Output of a DFT surrogate (not first-principles results).

[ML-r2SCAN+rVV10 with HSE06 band edges] P63/mmc Hf(0001) on Cmc21 Si2N2O(100) (remark: this method failed a lab check): n-type Schottky barrier height = 3.31 eV
[ML-r2SCAN+rVV10 with HSE06 band edges] LuMg (111)/TlInS2 (0001) Schottky contact (remark: this method failed a lab check): n-type Schottky barrier height = -0.27 eV
[ML-r2SCAN+rVV10 with HSE06 band edges] Ir2P (100)/GaAs (110) Schottky contact (remark: this method failed a lab check): n-type Schottky barrier height = 0.62 eV
[ML-r2SCAN+rVV10 with HSE06 band edges] LaSb (100)/SiO2 (100) [P41212] Schottky contact (remark: this method failed a lab check): n-type Schottky barrier height = 3.04 eV
[ML-r2SCAN+rVV10 with HSE06 band edges] Fm-3m Cu(111) on P42/mnm Bi2MgO6(100) (remark: this method failed a lab check): n-type Schottky barrier height = -0.85 eV
[ML-r2SCAN+rVV10 with HSE06 band edges] AuSn4 (001)/AlGaN2 (010) [wurtzite (10-10)] Schottky contact (remark: this method failed a lab check): n-type Schottky barrier height = 1.98 eV
[ML-r2SCAN+rVV10 with HSE06 band edges] TiO (20-1)/Gd2O3 (110) Schottky contact (remark: this method failed a lab check; 4f levels left out): n-type Schottky barrier height = 0.92 eV
[ML-r2SCAN+rVV10 with HSE06 band edges] Pt (100)/ScF3 (100) Schottky contact, coincidence cell 2 (remark: this method failed a lab check): n-type Schottky barrier height = 2.82 eV
[ML-r2SCAN+rVV10 with HSE06 band edges] Co2FeAl (110)/monoclinic HfO2 (111) Schottky contact (remark: this method failed a lab check): n-type Schottky barrier height = 1.85 eV
[ML-r2SCAN+rVV10 with HSE06 band edges] SiTe2 (0001)/hexagonal CdS (0001)A Schottky contact, coincidence cell 3 (remark: this method failed a lab check): n-type Schottky barrier height = 1.25 eV
[ML-r2SCAN+rVV10 with HSE06 band edges] CuAl2 (110)/SiC2N4 (111) Schottky contact (remark: this method failed a lab check): n-type Schottky barrier height = 2.38 eV
[ML-r2SCAN+rVV10 with HSE06 band edges] YGe (010)/HfSe2 (0001) Schottky contact, coincidence cell 2 (remark: this method failed a lab check): n-type Schottky barrier height = 0.21 eV
[ML-r2SCAN+rVV10 with HSE06 band edges] Pt (110)/orthorhombic BaTiO3 (010) Schottky contact (remark: this method failed a lab check): n-type Schottky barrier height = 0.79 eV
[ML-r2SCAN+rVV10 with HSE06 band edges] CuAl2 (101)/LiZnN (110) Schottky contact (remark: this method failed a lab check): n-type Schottky barrier height = 0.21 eV
[ML-r2SCAN+rVV10 with HSE06 band edges] Ti3Ge (100)/BaZrO3 (100) Schottky contact (remark: this method failed a lab check): n-type Schottky barrier height = 0.68 eV
[ML-r2SCAN+rVV10 with HSE06 band edges] Zr3Al3C5 (0001)/Pr2O2Te (103) Schottky contact (remark: this method failed a lab check; 4f levels left out): n-type Schottky barrier height = 0.57 eV
[ML-r2SCAN+rVV10 with HSE06 band edges] ZrRu (110)/CuAlS2 (101) Schottky contact (remark: this method failed a lab check): n-type Schottky barrier height = 1.41 eV
[ML-r2SCAN+rVV10 with HSE06 band edges] TiSi (001)/monoclinic ZrO2 (110) Schottky contact (remark: this method failed a lab check): n-type Schottky barrier height = 1.18 eV
[ML-r2SCAN+rVV10 with HSE06 band edges] WN (0001)/AlF3 (10-11) Schottky contact (remark: this method failed a lab check): n-type Schottky barrier height = 3.73 eV
[ML-r2SCAN+rVV10 with HSE06 band edges] TiW (100) [bcc (100)]/MgF2 (100) Schottky contact (remark: this method failed a lab check): n-type Schottky barrier height = 2.14 eV
[ML-r2SCAN+rVV10 with HSE06 band edges] P63/mmc AuSn(10-10) on I-42d AgInTe2(001) (remark: this method failed a lab check): n-type Schottky barrier height = 0.44 eV
[ML-r2SCAN+rVV10 with HSE06 band edges] ZrAl3 (001)/BaMg2Sb2 (0001) Schottky contact (remark: this method failed a lab check): n-type Schottky barrier height = 0.36 eV
[ML-r2SCAN+rVV10 with HSE06 band edges] PrH2 (111)/BaSrTi2O6 (100) [perovskite (110)] Schottky contact (remark: this method failed a lab check; 4f levels left out): n-type Schottky barrier height = 0.02 eV
[ML-r2SCAN+rVV10 with HSE06 band edges] NdSe (100)/YInO3 (11-20) Schottky contact (remark: this method failed a lab check; 4f levels left out): n-type Schottky barrier height = -0.07 eV